Compound & Method & Interface energy per unit area [J/m²] \\
\hline
PdGa on GaP(001) & ML-r²SCAN & 1.14 \\
YIr2/SiGe(110) & ML-r²SCAN & 0.09 \\
Ir2Si on AlP(001) & ML-r²SCAN & 0.73 \\
YSn3/GaSb(110) & ML-r²SCAN & 0.14 \\